According to ML-r2SCAN with HSE06 band edges, the point defect F_O in SrIn2O4 (strontium indium oxide) in P2_1/m, No. 11 (in the growth environment that most promotes this defect) (remark: further charges may be stable) has an energy of formation for net charge 0 with the electron chemical potential at the VBM of 1.49 eV.

At the ML-r2SCAN with HSE06 band edges level, the point defect N_O in baghdadite (Ca3ZrSi2O9) (in the growth environment that most promotes this defect) (remark: further charges may be stable) shows an energy of formation for net charge 0 with the electron chemical potential at the VBM of 2.21 eV.

According to ML-r2SCAN+rVV10 with HSE06 band edges, interstitial Pt in PtSe2 in R-3m (in the growth that favours it most) (remark: further charges may be stable) has an energy of formation for net charge 0 with the electron chemical potential at the VBM of 1.67 eV.

At the ML-r2SCAN+rVV10 with HSE06 band edges level, Sn on Te's site in ReTeS in F-43m (in the growth that favours it most) (remark: further charges may be stable) shows an energy of formation for net charge 0 with the electron chemical potential at the VBM of 1.72 eV.

According to ML-r2SCAN with HSE06 band edges, the point defect C_P in Li4Ta3PO12 in R3, No. 146 (in the growth environment that most promotes this defect) (remark: further charges may be stable) has an energy of formation for net charge 0 with the electron chemical potential at the VBM of 2.53 eV.

At the ML-r2SCAN with HSE06 band edges level, the point defect Cr_Mg in BaMg2N2 (barium magnesium nitride) in P-3m1, No. 164 (in the growth environment that most promotes this defect) (remark: further charges may be stable) shows an energy of formation for net charge 0 with the electron chemical potential at the VBM of 2.04 eV.

At the ML-r2SCAN+rVV10 with HSE06 band edges level, the point defect In_i in K3InAs2 (potassium indium arsenide) in P3_221, No. 154 (in the growth environment that most promotes this defect) (remark: further charges may be stable) shows an energy of formation for net charge 0 with the electron chemical potential at the VBM of 1.69 eV.

According to ML-r2SCAN with HSE06 band edges, the point defect N_S in Sc3GaS6 (scandium gallium sulfide) in Cmc2_1, No. 36 (in the growth environment that most promotes this defect) (remark: further charges may be stable) has an energy of formation for net charge 0 with the electron chemical potential at the VBM of 2.60 eV.

According to ML-r2SCAN+rVV10 with HSE06 band edges, the point defect Si_Ga in HgGa4As4Se in R3m, No. 160 (in the growth environment that most promotes this defect) (remark: further charges may be stable) has an energy of formation for net charge 0 with the electron chemical potential at the VBM of 0.73 eV.

At the ML-r2SCAN+rVV10 with HSE06 band edges level, the point defect Hg_Mg in Mg3HgS4 (magnesium mercury sulfide) in P-43m, No. 215 (in the growth environment that most promotes this defect) (remark: further charges may be stable) shows an energy of formation for net charge 0 with the electron chemical potential at the VBM of 0.07 eV.

At the ML-r2SCAN+rVV10 with HSE06 band edges level, the point defect Cl_S in AlPS4 in P-42c, No. 112 (in the growth environment that most promotes this defect) (remark: further charges may be stable) shows an energy of formation for net charge 0 with the electron chemical potential at the VBM of 1.43 eV.

According to ML-r2SCAN with HSE06 band edges, the point defect Sr_Ag in Ag4MgGe2S7 in Cc, No. 9 (in the growth environment that most promotes this defect) (remark: further charges may be stable) has an energy of formation for net charge 0 with the electron chemical potential at the VBM of 1.89 eV.

According to ML-r2SCAN with HSE06 band edges, the point defect H_i in SrBi2Pa2O9 (strontium bismuth protactinium oxide) in Cmc2_1, No. 36 (in the growth environment that most promotes this defect) (remark: further charges may be stable) has an energy of formation for net charge 0 with the electron chemical potential at the VBM of 1.58 eV.

According to ML-r2SCAN+rVV10 with HSE06 band edges, interstitial H in CsTbZnSe3 in Cmcm (in the growth that favours it most) (remark: further charges may be stable) has an energy of formation for net charge 0 with the electron chemical potential at the VBM of 2.51 eV.

At the ML-r2SCAN with HSE06 band edges level, the point defect Mn_Mg in CaMg3(CO3)4 in R32, No. 155 (in the growth environment that most promotes this defect) (remark: further charges may be stable) shows an energy of formation for net charge 0 with the electron chemical potential at the VBM of -0.09 eV.

At the ML-r2SCAN with HSE06 band edges level, the point defect Cr_Nb in Li5NbO5 (lithium niobium oxide) in C2/m, No. 12 (in the growth environment that most promotes this defect) (remark: further charges may be stable) shows an energy of formation for net charge 0 with the electron chemical potential at the VBM of 0.11 eV.